# A fitted model's guesses for materials that may not exist (not simulated directly)

Ca0.5Pb0.5GeO3/NaTa0.75Nb0.25O3 on SrTiO3(001) by an ML model of a dielectric-dependent hybrid with spin–orbit coupling (remark: this method failed a lab check) -> CBM of NaTa0.75Nb0.25O3 relative to Ca0.5Pb0.5GeO3 1.26 eV
K0.5Ag0.5Ta0.75Nb0.25O3/PbZrO3 on LaSc0.75In0.25O3(001) by an ML model of a dielectric-dependent hybrid with spin–orbit coupling (remark: this method failed a lab check) -> CBM of PbZrO3 relative to K0.5Ag0.5Ta0.75Nb0.25O3 0.80 eV
interface of β-Al0.5In0.25Ga1.25O3 with β-(Al0.75In0.25)2O3, coherently strained to (001)-oriented β-Ga2O3 by an ML model of a dielectric-dependent hybrid with spin–orbit coupling (remark: this method failed a lab check) -> CBM of β-Al1.5In0.5O3 relative to β-Al0.5In0.25Ga1.25O3 0.60 eV
interface of AgNbO3 with LaScO3, coherently strained to (001)-oriented NdScO3 by an ML model of a dielectric-dependent hybrid with spin–orbit coupling (remark: this method failed a lab check) -> CBM of LaScO3 relative to AgNbO3 3.12 eV
interface of KTa0.5Sb0.5O3 with K0.5Ag0.5TaO3, coherently strained to (001)-oriented PrScO3 by an ML model of a dielectric-dependent hybrid with spin–orbit coupling (remark: this method failed a lab check) -> CBM of K0.5Ag0.5TaO3 relative to KTa0.5Sb0.5O3 -0.63 eV
interface of AgNbO3 with KNbO3, coherently strained to (001)-oriented K0.5Ag0.5TaO3 by an ML model of a dielectric-dependent hybrid with spin–orbit coupling (remark: this method failed a lab check) -> CBM of KNbO3 relative to AgNbO3 -0.01 eV
CaHf0.25Sn0.75O3/SrHfO3 on PbSnO3(001) by an ML model of a dielectric-dependent hybrid with spin–orbit coupling (remark: this method failed a lab check) -> CBM of SrHfO3 relative to CaHf0.25Sn0.75O3 1.24 eV
interface of β-(In0.125Ga0.875)2O3 with β-Al0.5In0.5GaO3, coherently strained to (−201)-oriented β-Al0.75Ga1.25O3 by an ML model of a dielectric-dependent hybrid with spin–orbit coupling (remark: this method failed a lab check) -> CBM of β-Al0.5In0.5GaO3 relative to β-In0.25Ga1.75O3 0.11 eV
La0.5Y0.5Al0.5In0.5O3/PbHf0.25Ti0.75O3 on SrTiO3(001) by an ML model of a dielectric-dependent hybrid with spin–orbit coupling (remark: this method failed a lab check) -> CBM of PbHf0.25Ti0.75O3 relative to La0.5Y0.5Al0.5In0.5O3 -2.72 eV
β-Al0.25In0.25Ga1.5O3/β-AlIn0.25Ga0.75O3 on β-Ga2O3(−201) by an ML model of a dielectric-dependent hybrid with spin–orbit coupling (remark: this method failed a lab check) -> CBM of β-AlIn0.25Ga0.75O3 relative to β-Al0.25In0.25Ga1.5O3 0.52 eV
interface of Ba0.5Sr0.5TiO3 with SrZrO3, coherently strained to (001)-oriented PbTiO3 by an ML model of a dielectric-dependent hybrid with spin–orbit coupling (remark: this method failed a lab check) -> CBM of SrZrO3 relative to Ba0.5Sr0.5TiO3 1.80 eV
interface of β-(In0.25Ga0.75)2O3 with β-Al0.5In0.5GaO3, coherently strained to (001)-oriented β-Ga2O3 by an ML model of a dielectric-dependent hybrid with spin–orbit coupling (remark: this method failed a lab check) -> CBM of β-Al0.5In0.5GaO3 relative to β-In0.5Ga1.5O3 0.30 eV